These calculated values have been blurred a little, so none is exact

Task: estimate the approximate HSE06 result for the complex formed by a magnesium-for-silicon substitution and a vanadium-for-silicon substitution in 4H-SiC [P63mc, no. 186].
Answer: (−/0) thermodynamic transition level above the valence band edge 0.72 eV

Q: What does approximate HSE06 give for the S_O-H_i pair in monoclinic HfO2 [P21/c] (remark: S_O–H_i(+5) may not be converged; a level of S_O–H_i may be missing)?
A: The position of the +5/+3 level above the VBM is 0.75 eV.

Q: What does approximate HSE06 give for the Ca_Al-Ti_Al pair in alpha-Al2O3?
A: The binding energy (positive if they attract) (Fermi level at the valence band's top) is -0.41 eV.

Q: What does approximate HSE06 give for aluminum substituting for zirconium next to substitutional tantalum on the zirconium sublattice in monoclinic ZrO2 (remark: at or just beyond a band edge in HSE06)?
A: The position of the -1/-2 level above the VBM is 5.67 eV.